Calculated results with some random noise added

We ran approximate HSE06 on N on C's site next to a vacancy of Si in 4H-SiC (remark: N_C–v_Si can rearrange into a lower defect; v_Si can rearrange into a lower defect) and found that its binding energy in the neutral charge state is 3.44 eV.
We ran approximate HSE06 on an extra F atom between lattice sites adjacent to N substituting for O in bixbyite In2O3 (remark: N_O–F_i can rearrange into a lower defect; F_i can rearrange into a lower defect) and found that its energy gain upon N_O(-1) + F_i(-1) → N_O–F_i(-2) is -0.35 eV.
When Al on Hf's site next to Ta on Hf's site in monoclinic HfO2 is calculated with approximate HSE06, the fixed-charge binding energy (q = -1) is 0.5 eV.
When Mg on Si's site next to interstitial Li in alpha-quartz SiO2 is calculated with approximate HSE06, the binding energy of the -1 complex is 2.6 eV.
When Li on Ga's site next to interstitial Li in wurtzite GaN is calculated with approximate HSE06, the stabilization energy of the pair in Li_Ga(0) + Li_i(+1) → Li_Ga–Li_i(+1) is 0.69 eV.
When Al at a site normally held by Zr paired with one Mg atom in place of a host Zr atom at nearest-neighbour distance in m-ZrO2 is calculated with approximate HSE06, the equilibrium binding energy at mid-gap is -0.38 eV.
We ran approximate HSE06 on a Mn_i interstitial beside boron on the silicon site in diamond cubic Si (space group Fd-3m) and found that its equilibrium binding energy at the valence band's top is 0.76 eV.
We ran approximate HSE06 on a magnesium atom occupying a carbon site next to substitutional sulfur on the carbon sublattice in C (space group Fd-3m) and found that its binding energy (positive if they attract) (Mg_C(-1) + S_C(+2) → Mg_C–S_C(+1)) is 4.61 eV.
We ran approximate HSE06 on Mg in place of one Al atom next to Zr substituting for Al in sapphire (Al2O3) and found that its transition level above valence band (+1/0) is 0.28 eV.
When an oxygen atom occupying a nitrogen site next to oxygen replacing a nitrogen atom in Si2N2O (space group Cmc21) is calculated with approximate HSE06 (remark: the host may rearrange around O_N–O_N(0)), the binding energy (positive if they attract) (between neutral defects) is 2.21 eV.